Surrogate-model predictions for possibly hypothetical materials (not calculations).

Au6 Se7 Te7 Tl1 Zn7 (space group No. 146)
functional: ML-r2SCAN meta-GGA
predicted bandgap energy: 0.00 eV

Ni1 Pt5 Se2 (space group No. 55)
functional: ML-r2SCAN meta-GGA
predicted bandgap energy: 0.00 eV

Os3 Ti4 (space group No. 139)
functional: ML-GGA-PBEsol
predicted bandgap energy: 0.00 eV

Cu2 La5 Sn1 (space group No. 140)
functional: ML-r2SCAN meta-GGA
predicted bandgap energy: 0.00 eV

Ti6Ni3SbPt2 (space group C2/m)
functional: ML-r2SCAN meta-GGA
predicted bandgap energy: 0.00 eV

Y2AgBBi (space group R32)
functional: ML-r²SCAN+rVV10
predicted bandgap energy: 0.00 eV

S1 Se1 Tl4 (space group No. 12)
functional: ML-r²SCAN+rVV10
predicted bandgap energy: 0.26 eV

Bi1 K2 O6 Sb1 (space group No. 12)
functional: ML-r2SCAN meta-GGA
predicted bandgap energy: 1.64 eV